Estimates from a network trained on simulations for possibly hypothetical materials.

Calculations on 1L-Bi2Te3/Ga(010) with ML-r²SCAN+rVV10 with HSE06 band edges (remark: this method failed a lab check) yield an n-type Schottky barrier height of -0.73 eV. With ML-r²SCAN+rVV10 with HSE06 band edges, we obtain for 1L-HfS2/Cu(110) (remark: this method failed a lab check) an n-type Schottky barrier height of 0.27 eV. Calculations on 1L-α-In2Se3 (tetrahedral In down)/As(01-12) with ML-r²SCAN+rVV10 with HSE06 band edges (remark: this method failed a lab check) yield an n-type Schottky barrier height of 0.53 eV. With ML-r²SCAN+rVV10 with HSE06 band edges, we obtain for 1L-SnS/Ir(111) (remark: this method failed a lab check) an n-type Schottky barrier height of 0.96 eV.